Output of a DFT surrogate for possibly hypothetical materials (not simulated directly).

When Co4Ni4Pt5 in I4/m is calculated with ML-r²SCAN, the plasma frequency is 4.64 eV.
When the InPSb (Sb fraction 0.4375)/AlSb interface, pseudomorphic on In0.375Al0.625As(001) is calculated with ML-HSE06 + SOC (remark: this method failed a lab check), the electron barrier from the first layer into the second is 0.44 eV.
We ran ML-r2SCAN+rVV10 on a-Ta25Sb32Se43 (at.%) (remark: a learned potential made the glass) and found that its formation energy is -0.41 eV/atom.
When monolayer TiS3 on Nb2CS2 is calculated with ML-r2SCAN+rVV10 with HSE06 band edges (remark: this method failed a lab check), the electron barrier is 0.84 eV.
We ran ML-r2SCAN+rVV10 with HSE06 band edges on a Bi vacancy defect (Vac_Bi) in Y3Au3Bi4 in No. 220 (remark: further charges may be stable) and found that its transition level above valence band (+1/0) is 0.56 eV.
When W(111) [Pm-3n] covered by orthorhombic Co2Si(001) is calculated with ML-r2SCAN+rVV10 (remark: this method failed a lab check), the work of separation is 5.65 J/m².
We ran an ML model of a dielectric-dependent hybrid + SOC on the NaNbO3/YInO3 interface, pseudomorphic on SrZrO3(001) (remark: this method failed a lab check) and found that its electron barrier from the first layer into the second is 1.57 eV.
We ran ML-HSE06 + SOC on the InGaAs (In fraction 0.5)/In0.5Ga0.5As0.75Sb0.25 interface, pseudomorphic on InP(001) (remark: this method failed a lab check) and found that its electron barrier from the first layer into the second is 0.08 eV.
When a-(SiO2)0.82(SrO)0.18 is calculated with ML-r2SCAN+rVV10 (remark: a learned potential made the glass), the formation energy is -3.05 eV/atom.
When La10Ho20Sn3Ge6As9 in P2/m is calculated with ML-r2SCAN+rVV10, the formation energy is -1.18 eV/atom.
We ran ML-HSE on TlFeRuO6 in No. 8 and found that its predicted band gap is 0.81 eV.
When Ga2FeGeRh6Pb in Cmcm is calculated with ML-r²SCAN, the predicted band gap is 0.00 eV.
We ran ML-r2SCAN+rVV10 with HSE06 band edges on Pt(001) on WO3(−101) (monoclinic tungsten trioxide structure) and found that its electron barrier is 0.11 eV.
We ran ML-r2SCAN with HSE06 band edges on interstitial Si (Si_i) in MgSiO3 in No. 63 (in the growth that favours it most) (remark: further charges may be stable) and found that its formation energy with Fermi level in mid gap is 6.88 eV.
We ran ML-r2SCAN+rVV10 on amorphous Ti61Nb24Si15 oxide (remark: a learned potential made the glass) and found that its formation energy is -3.12 eV/atom.
We ran ML-HSE on ordered MgMnI0.5Br3Cl0.5 in No. 12 and found that its predicted band gap is 4.30 eV.
We ran ML-r2SCAN+rVV10 on a-(SiO2)0.565(TiO2)0.23(CaO)0.157(Al2O3)0.047 (remark: a learned potential made the glass) and found that its density is 2.74 g/cm³.
When TiPtO4 in No. 2 is calculated with ML-r²SCAN, the mean lattice thermal conductivity with one isotope of each element at 300 K by the Boltzmann equation in r2SCAN is 12.5 W/(m K).
When CsNpCl6 in P4/nmm is calculated with ML-r2SCAN+rVV10, the hole mass is 12.8 m_e.
When Cd2ZnSe2S in No. 44 is calculated with ML-HSE, the predicted band gap is 1.90 eV.
When Ba2MgP2 in No. 72 is calculated with ML-r2SCAN+rVV10, the hole mass is 0.60 m_e.
We ran ML-r2SCAN+rVV10 with HSE06 band edges on monoclinic ScNbO4(010)/hexagonal MoTe2(0001) and found that its valence offset (film less substrate) is -2.77 eV.
We ran ML-GGA-PBEsol on the Sc2B3C (101) surface in No. 44 and found that its surface energy is 2.39 J/m2.
When a neutral S vacancy in In4GeS4 in Pa-3 (S-rich) is calculated with ML-r2SCAN+rVV10, the formation energy is 2.37 eV.
We ran ML-r²SCAN on a neutral Te vacancy in ZnGeTeO6 in P-31c (Te-rich) and found that its formation energy is 10.27 eV.
We ran ML-r2SCAN+rVV10 on Ti4Zr2BeSb in Pmmm and found that its formation energy is -0.25 eV/atom.
When Hg3Cr2O9 in No. 11 is calculated with ML-HSE, the predicted band gap is 3.05 eV.
When orthorhombic As2O5(100)/cubic KBr(100), lattice match 2 is calculated with ML-r2SCAN+rVV10 with HSE06 band edges, the valence offset (film less substrate) is -2.01 eV.
We ran ML-r2SCAN+rVV10 with HSE06 band edges on a film of hexagonal NbSe2(0001) on trigonal MgI2(0001) (remark: this method failed a lab check) and found that its electron barrier is 3.09 eV.
When Ba2RhCu in No. 38 is calculated with ML-r²SCAN, the plasma frequency is 1.72 eV.
When Al and Co on each other's sites in Al12CoAu3 in R-3m (charge: 0) is calculated with ML-r²SCAN, the energy to exchange two nearby atoms is 1.39 eV.
When amorphous In69La27Ge4 oxide is calculated with ML-r2SCAN+rVV10 (remark: a learned potential made the glass), the density is 6.56 g/cm³.